ML-r²SCAN+rVV10 with HSE06 band edges gives P-6m2 MoC(10-10) on Pm-3m SrTiO3(100) (remark: this method failed a lab check) an electron Schottky barrier of 1.11 eV.
ML-r²SCAN+U and HSE06 predicts that Na2SrCoTeO6 in #19 has a high-frequency dielectric constant ε∞ of 3.26.
ML-r²SCAN+rVV10 predicts that R-3 Pd20Te7(11-20) on Pnma NiGe(001) (remark: this method failed a lab check) has a work of interfacial separation of 2.48 J/m^2.
ML-DFT (r2SCAN) predicts that a dilute B dopant in Mn in #213 has a heat of solution ΔH_sol from the pure element of -0.06 eV.
ML-DD-RSH-CAM predicts that a Se-for-I substitution (SeI) in NaSr2AsI2 in #59 (remark: further charges may be stable) has a transition level ε(0/+) measured from the VBM of 0.44 eV.
ML-DFT (r2SCAN) gives RuB2 on GaAs(110) an areal energy density of the interface of 1.44 J/m^2.
ML-HSE06 with spin–orbit coupling gives an InxAl1−xP (x = 0.125)/In0.0625Al0.125Ga0.8125As heterostructure, coherently strained to (001)-oriented GaAs (remark: this method failed a lab check) a hole barrier from In0.125Al0.875P into In0.0625Al0.125Ga0.8125As of -0.82 eV.
ML-r²SCAN+rVV10, averaged at 300 K predicts that Ca7SeCl12 in R-3 has an average hole effective mass of 4.8 mₑ.
ML-DFT (r2SCAN) gives BaInTe in #129 an electron-phonon resistivity at 300 K of 76 μΩ-cm.
ML-DFT (r2SCAN) predicts that CaGeNb2O8 in #8 has a CBM effective mass of 1.65 mₑ.
ML-r²SCAN+rVV10 gives the (10-14) facet of CsNdTe2 in #166 (from the bulk band edges) (remark: 4f levels left out) an ionization energy of 4.50 eV.
ML-r²SCAN+rVV10 gives C15H12N4O in #2 (remark: without LO-TO splitting) a top zone-centre optical mode of 3289 cm⁻¹.
ML-hybrid DFT (HSE06) predicts that MnGaCu2Te in #123 has a predicted E_gap of 0.00 eV.
ML-DFT (r2SCAN) gives GaNb3N6 in Cmc21 a static dielectric constant of 43.7.
ML-r²SCAN+rVV10 with HSE06 band edges predicts that the cubic KCl(110)/cubic InP(110) heterojunction has a hole barrier from KCl into InP of -3.30 eV.
ML-r²SCAN+rVV10 with HSE06 band edges predicts that HfN(100)/single-layer GeSe (remark: this method failed a lab check) has an electron Schottky barrier of 0.42 eV.
ML-r²SCAN, quasi-harmonic to first order predicts that TaZr3B8 in #191 has an average linear CTE at 300 K (r2SCAN) of 5.5 ppm/K.
ML-r²SCAN+D3 predicts that amorphous Sb15Si10Se75 (remark: a learned potential made the glass) has an energy of formation per atom of -0.15 eV/atom.
ML-r²SCAN+rVV10 gives the (100) surface of Sr7Y7Te2O10 in Pmn21 an E_vac − EF of 2.83 eV.
ML-DFT (r2SCAN) predicts that LaY4In5 in #123 has an enthalpy of formation of -0.60 eV/atom.
ML-DFT (r2SCAN) predicts that antimony in copper at 650 K has a free energy of solute segregation to grain boundaries of -0.72 eV.
ML-r²SCAN+rVV10 with HSE06 band edges gives the monoclinic BiS2(10-1)/cubic MgAl2O4(100) heterojunction a hole barrier from BiS2 into MgAl2O4 of 2.88 eV.
ML-r²SCAN+rVV10 with HSE06 band edges gives a Li-for-Be substitution (LiBe) in Be3Sb2 in #164 (remark: further charges may be stable) a transition level ε(0/+) measured from the VBM of 0.01 eV.
ML-r²SCAN+rVV10 with HSE06 band edges predicts that a fcc Cu(100)/spinel MgSc2S4(110) Schottky contact (remark: this method failed a lab check) has an electron Schottky barrier of 0.35 eV.
ML-r²SCAN+rVV10 predicts that Cs2Rb2Si2Te5Se5 in #8 has a K0 of 14.5 GPa.
ML-r²SCAN+rVV10 predicts that the (110) facet of Hf5Fe4Ag in #123 has an E_vac − EF of 4.37 eV.
ML-DFT (r2SCAN) gives the (110) facet of CuNbO2N in #9 a surface energy σ of 0.95 J/m^2.
ML-r²SCAN, quasi-harmonic to first order predicts that Ra2SiO4 in P4122 has an average linear CTE at 300 K (r2SCAN) of 12.8 ppm/K.
an ML model of the study of adsorption in HSE06+D4 (starting from r²SCAN's structures) gives the (112) facet of Pd5ZrCu in #123 a HSE06+D4 adsorption energy of hydrogen of -0.88 eV.
ML-hybrid DFT (HSE06) gives Y3CoBi in #11 a predicted E_gap of 0.00 eV.
ML-DFT (r2SCAN) predicts that the (102) surface of Ni5Rh4 in I4/mmm has a surface energy σ of 2.25 J/m^2.
an ML model of a dielectric-dependent hybrid with spin–orbit coupling gives Na0.5Ag0.5TaO3/PbSn0.5Ti0.5O3 on SrTiO3(001) (remark: this method failed a lab check) a hole barrier from Na0.5Ag0.5TaO3 into PbSn0.5Ti0.5O3 of -0.40 eV.